Estimates, from a fitted model

For each compound: ML-estimated high-frequency relative permittivity; ML-estimated band gap energy [electron-volts]; ML-estimated formation enthalpy [eV atom⁻¹]; ML-estimated bulk modulus [GPa]; ML-estimated thermal conductivity [W/(cm K)]
IK<sub>0.3</sub>Rb<sub>0.7</sub> | 2.7 5.68 -1.7 11.5 0.014
Si<sub>0.0064</sub>Al<sub>0.6336</sub>In<sub>0.13</sub>Ga<sub>0.23</sub>N | 4.6 4.18 -1.2 187 0.12
Si<sub>3</sub>As<sub>4</sub> | 12 1.10 -0.12 52 0.09
NaK2CeP2F16 | 1.7 5.24 -3.3 23.1 0.013
NdSiO3 | 3.7 5.48 -3.5 134 0.025
TmI<sub>2</sub> (thulium iodide) | 5.9 1.37 -1.4 21.1 0.039
Pb<sub>0.82</sub>Sn<sub>0.18</sub>Se (lead tin selenide) | 25 0.05 -0.48 52 0.012
P<sub>0.06</sub>B<sub>0.94</sub> | 7.4 2.41 -0.19 187 0.43
LiCl<sub>0.5</sub>Br<sub>0.5</sub> | 3.0 7.83 -2.0 30.1 0.017
NaSr2ReN4 | 5.0 2.30 -0.8 70 0.033
CsNi<sub>0.4</sub>Co<sub>0.6</sub>F<sub>3</sub> (cesium nickel cobalt fluoride) | 2.3 4.21 -2.6 44.6 0.017
Al2ZnB2O7 | 2.9 7.03 -2.9 195 0.060
BrCl<sub>5</sub> | 3.7 2.82 -0.14 6.7 0.010
Yb<sub>2</sub>NiO<sub>4</sub> (ytterbium nickel oxide) | 4.4 3.52 -3.0 151 0.042
orthorhombic AsI<sub>5</sub> [Pbcm] | 7.1 1.59 -0.06 9.2 0.0067
Ca<sub>9</sub>Fe<sub>3</sub>Pd<sub>2</sub>Pt<sub>3</sub>O<sub>20</sub> | 5.2 1.45 -2.2 134 0.023
orthorhombic NdGaSe<sub>3</sub> (neodymium gallium selenide) [Pnma] | 7.9 1.61 -1.5 62 0.010
LaCd<sub>7</sub>O<sub>12</sub> (lanthanum cadmium oxide) | 4.5 2.66 -1.3 127 0.024
Zr<sub>2</sub>CuS<sub>5</sub> (zirconium copper sulfide) | 9 1.16 -1.5 78 0.022
CsZr3Cl13 | 3.1 4.40 -2.2 11.4 0.009
Dy<sub>2</sub>Te<sub>2</sub>O | 8 1.28 -2.4 58 0.016
Be<sub>6</sub>AlGa<sub>3</sub>B<sub>2</sub>N<sub>10</sub> | 4.4 4.52 -1.1 195 0.09
Si2PbN4 | 5.4 2.58 -0.58 132 0.077
CeAuSe (cerium gold selenide) | 10 0.85 -1.4 74 0.011